Crystal	Symmetry	Case	Theory	Remark	Result
ZnCN2(110) deposited on CuGaSe2(101)	-	-	ML-r2SCAN+rVV10 with HSE06 band edges	-	valence band discontinuity ΔEv (positive if higher in ZnCN2) -1.9 eV
Ir8Fe3(010) surface	C2/m	-	ML-r2SCAN	-	E_vac − EF 4.9 eV
AlPd2Y	P63/mmc	-	ML-r2SCAN	-	predicted energy gap 0.0 eV
non-crystalline Hf0.68Si0.23Zr0.09O2	-	-	ML-r2SCAN	a learned potential made the glass	low-frequency dielectric constant 15
ScTl3S3	P21/m	-	ML-HSE06	-	predicted energy gap 1.2 eV
Al2Mg2AsPSe2	P-1	-	ML-r2SCAN and r2SCAN+rVV10	-	total (electronic + ionic) dielectric constant 8
silicon disulfide	I-42d	substitutional Al on the Si site	ML-r2SCAN with HSE06 band edges	further charges may be stable	ε(0/−1) − Ev 0.9 eV
film of TaGe2 on AlN(10-10)	-	-	ML-r2SCAN	-	areal energy density of the interface 2.4 J/m²
Pd12PtAu3	P4/mmm	-	ML-r2SCAN	-	Drude plasma frequency calculated with r2SCAN 5.2 eV
non-crystalline Si0.66Ti0.34O2	-	-	ML-r2SCAN with HSE06's shift	a learned potential made the glass; this method failed a lab check	predicted Tauc optical gap 4.8 eV
C8H7O9Tb(001) surface	P-1	from the bulk band edges	ML-r2SCAN+rVV10	4f levels left out	valence band maximum below the vacuum level 6.7 eV
SrZr0.5Hf0.5O3–BiGa0.75In0.25O3 heterointerface (substrate: Sr0.5Pb0.5SnO3(001))	-	-	an ML model of a dielectric-dependent hybrid + spin-orbit coupling	this method failed a lab check	conduction band discontinuity ΔEc (positive if higher in BiGa0.75In0.25O3) -1.6 eV